Rough figures, taken from calculations and perturbed at random.

Entry for a pair made of interstitial hydrogen and aluminum substituting for magnesium in rock-salt magnesia: approximate DFT-HSE06 metastable transition level ε(+1/+2) measured from the VBM = 4.9 eV.
When the Al-on-Si defect in atomic layer 4 (site 1, next to 4 Si atoms) of the Si/amorphous Ti0.50Si0.50 junction, sample 14 is treated with approximate HSE06 + SOC, the change in n-type Schottky barrier height is 0.49 eV.
If approximate DFT-HSE06 is used for bismuth occupying the arsenic site at the boundary between the In0.5Al0.5As layer and the underlying In0.5Ga0.5As(001) (1.44×10¹⁴ atoms/cm²), the resulting partitioning energy (bulk In0.5Al0.5As minus bulk In0.5Ga0.5As) is 0.17 eV.
Going by approximate DFT-r2SCAN, the activation barrier for 3D migration (upper bound) for H_{i} migration in rutile stannic oxide (+1 charge state) should be about 1.4 eV.
Entry for a pair made of chlorine substituting for oxygen and carbon substituting for oxygen in alpha-aluminium oxide: approximate DFT-r2SCAN E_bind for C_{O}[-1] + Cl_{O}[+1] -> (C_{O}–Cl_{O})[0] (energy released on pairing) = 0.96 eV.
The approximate LDA (VASP, on a learned potential's structure, mesh ang: 32) result for the segregation energy per defect of a (10-11) grain boundary in ruthenium doped substitutionally with sulfur at the site of small local atomic volume is about -1.2 eV.
We consider Mg on Al's site next to N on O's site in theta-Al2O3 (C2/m), for which the approximate DFT-r2SCAN lowest energy found at a separation of 4.37 Å relative to the nearest-neighbor pair (charge state -2) is about -0.55 eV.
Turning to wide sample 3 of the a-Ti0.50(Si,Ge)0.50/Si0.5Ge0.5 interface with the Ge atom at film site 17 replaced by C (coordination shell of 5 Ti, 1 Ge and 3 Si), the approximate r²SCAN (VASP, relaxed, force limit: 0.01) segregation energy with respect to a bulk site amounts to -1.8 eV.
Within approximate r²SCAN+rVV10, the ideal work of separation (W_sep) for P21/m HfSe3(001) on Ia-3 Lu2O3(110) comes to 0.46 J m⁻².
For the solute-vacancy binding energy (positive when binding is favorable) of Mn migration by the vacancy mechanism in Al (Fm-3m, fcc, on Al's site, paired with a vacancy of Al), approximate DFT-r2SCAN yields -0.05 eV.
Entry for B on C's site next to Mg on C's site in C (Fd-3m): approximate DFT-HSE06 E_bind for n-type limit, E_F = E_c (energy released on pairing) = about -3.4 eV.
Property: metastable transition level ε(-1/0) measured down from the CBM; system: fluorine substituting for oxygen in hexagonal lanthanum(III) oxide (remark: a level of F_O(0) may be missing); approximate DFT-HSE06 value: 0.4 eV.
Modelling a pair made of interstitial lithium and cadmium substituting for gallium in wurtzite gallium(III) nitride with approximate DFT-HSE06, one finds that the E_bind for neutral pair from neutral constituents (energy released on pairing) is 3.46 eV.
For the E_bind for neutral pair from neutral constituents (energy released on pairing) of a pair made of substitutional nitrogen and substitutional bismuth in diamond-cubic germanium (Fd-3m, No. 227), approximate DFT-HSE06 yields 1.42 eV.
The ideal work of separation with unrelaxed surfaces for crystalline CrNi on amorphous ZrO2 (remark: a learned potential made the glass), according to approximate DFT-r2SCAN, is about 2.6 J m⁻².
When Be_Al or Be_Ga at the Al0.25Ga0.75N/GaN(0001) interface (0.95×10¹⁴ atoms/cm²) is treated with approximate DFT-r2SCAN, the ΔE_seg (Al0.25Ga0.75N bulk → interface) is -0.2 eV.
